{"compound": "LiFeAsO4 (lithium iron(II) arsenate)", "space_group": "Pc", "system": "at 300 K", "method": "ML-r2SCAN+U", "polycrystalline lattice thermal conductivity (100 nm grain size) [W/(m K)]": 2.99}
{"compound": "Ca2GeO4", "space_group": "Pnma", "system": "at 300 K", "method": "ML-r2SCAN meta-GGA", "polycrystalline lattice thermal conductivity (100 nm grain size) [W/(m K)]": 4.7}
{"compound": "ordered SrTe0.75Se0.25", "space_group": "R3m", "system": "at 300 K", "method": "ML-r2SCAN+rVV10", "polycrystalline lattice thermal conductivity (100 nm grain size) [W/(m K)]": 1.54}
{"compound": "ScAl2N3", "space_group": "P63mc", "system": "at 300 K", "method": "ML-r2SCAN meta-GGA", "polycrystalline lattice thermal conductivity (100 nm grain size) [W/(m K)]": 33.2}
{"compound": "Ca4Mn15Cd6O40", "space_group": "Cmmm", "system": "at 300 K", "method": "ML-r2SCAN+U", "polycrystalline lattice thermal conductivity (100 nm grain size) [W/(m K)]": 4.28}
{"compound": "Sr2GeSe4", "space_group": "Ama2", "system": "at 300 K", "method": "ML-r2SCAN+rVV10", "polycrystalline lattice thermal conductivity (100 nm grain size) [W/(m K)]": 0.53}
{"compound": "LiTbO2", "space_group": "P4/ncc", "system": "at 300 K", "method": "ML-r2SCAN meta-GGA", "polycrystalline lattice thermal conductivity (100 nm grain size) [W/(m K)]": 3.60}
{"compound": "CsFe(SO4)2", "space_group": "P-3", "system": "at 300 K", "method": "ML-r2SCAN+U", "polycrystalline lattice thermal conductivity (100 nm grain size) [W/(m K)]": 1.41}